Q: What does ML-r2SCAN with HSE06 band edges give for a NbB/N-terminated diamond (100) stack (remark: this method failed a lab check)?
A: The barrier height ΦBn is 3.51 eV.

Task: estimate the ML-r2SCAN with HSE06 band edges result for a Sc2Pt/O-terminated diamond (110) stack (remark: this method failed a lab check).
Answer: barrier height ΦBn 3.38 eV

Q: What does ML-r2SCAN with HSE06 band edges give for a PdCu3/GaSb (110) stack (remark: this method failed a lab check)?
A: The barrier height ΦBn is 0.35 eV.

Q: What does ML-r2SCAN with HSE06 band edges give for VPd3 on AlN(0001) (remark: this method failed a lab check)?
A: The barrier height ΦBn is 3.03 eV.

Q: What does ML-r2SCAN with HSE06 band edges give for a V3Ir/SiGe (100) stack (remark: this method failed a lab check)?
A: The barrier height ΦBn is 0.68 eV.

Task: estimate the ML-r2SCAN with HSE06 band edges result for a ZrZn2/6H-SiC (0001) stack (remark: this method failed a lab check).
Answer: barrier height ΦBn 0.75 eV

Task: estimate the ML-r2SCAN with HSE06 band edges result for ZrVSi on InAs(001) (remark: this method failed a lab check).
Answer: barrier height ΦBn -0.44 eV

Q: What does ML-r2SCAN with HSE06 band edges give for a Pt2Ge/AlGaN2 (000-1) stack (remark: this method failed a lab check)?
A: The barrier height ΦBn is 2.27 eV.

Q: What does ML-r2SCAN with HSE06 band edges give for a ScGa2/3C-SiC (100) stack (remark: this method failed a lab check)?
A: The barrier height ΦBn is 0.34 eV.

Q: What does ML-r2SCAN with HSE06 band edges give for Sr5Si3 on ZnO(0001) (remark: this method failed a lab check)?
A: The barrier height ΦBn is -0.59 eV.

Task: estimate the ML-r2SCAN with HSE06 band edges result for an Au3In/Ge (111) stack (remark: this method failed a lab check).
Answer: barrier height ΦBn 0.71 eV

Task: estimate the ML-r2SCAN with HSE06 band edges result for a TiPt3/Si (100) stack, with segregated Zn (remark: this method failed a lab check).
Answer: barrier height ΦBn 0.63 eV

Task: estimate the ML-r2SCAN with HSE06 band edges result for a NiAl/AlN (000-1) stack (remark: this method failed a lab check).
Answer: barrier height ΦBn 2.10 eV

Q: What does ML-r2SCAN with HSE06 band edges give for a MoNi3/diamond (111) stack (remark: this method failed a lab check)?
A: The barrier height ΦBn is 4.31 eV.

Task: estimate the ML-r2SCAN with HSE06 band edges result for a ScB12/4H-SiC (0001) stack (remark: this method failed a lab check).
Answer: barrier height ΦBn 1.09 eV

Task: estimate the ML-r2SCAN with HSE06 band edges result for Nb3Te on AlGaAs2(001) (remark: this method failed a lab check).
Answer: barrier height ΦBn 0.89 eV